# Estimates from a network trained on simulations for known or invented materials

crystal	functional	remark	energy of formation ΔE$_f$ [eV/atom]
a-As-S-Te (44 at.% S and 6 at.% Te, balance As)	ML-r2SCAN+rVV10	a learned potential made the glass	-0.01
amorphous Hf40Ta30Y30 oxide	ML-r2SCAN+rVV10	a learned potential made the glass	-3.58
a-B-N (11 at.% N, balance B, 2.479 g/cm3)	ML-r2SCAN+rVV10	a learned potential made the glass	0.01
amorphous Mo-Hf alloy (48 at.% Hf, balance Mo)	ML-r²SCAN	a learned potential made the glass	0.12
amorphous aluminum zinc oxide (Al$_{0.97}$Zn$_{0.03}$O$_{1.485}$)	ML-r2SCAN+rVV10	a learned potential made the glass	-3.19
amorphous phosphorus lanthanum silicon aluminum oxide (La/(P+La+Si+Al) = 0.23, Si/(P+La+Si+Al) = 0.21, Al/(P+La+Si+Al) = 0.08)	ML-r2SCAN+rVV10	a learned potential made the glass	-2.94
a-Se-S-Ge (26 at.% S and 22 at.% Ge, balance Se)	ML-r2SCAN+rVV10	a learned potential made the glass	-0.15
amorphous niobium bismuth oxide (Bi/(Nb+Bi) = 0.34)	ML-r2SCAN+rVV10	a learned potential made the glass	-2.46
a-Ni-Pd-N-P (15 at.% Pd, 12 at.% N and 3 at.% P, balance Ni)	ML-r²SCAN	a learned potential made the glass	0.12
a-Se-Zn-Y (31 at.% Zn and 23 at.% Y, balance Se)	ML-r2SCAN+rVV10	a learned potential made the glass	-1.19
a-IWO (In:W = 69:31)	ML-r2SCAN+rVV10	a learned potential made the glass	-1.98
amorphous Si62In7Se31	ML-r2SCAN+rVV10	a learned potential made the glass	-0.09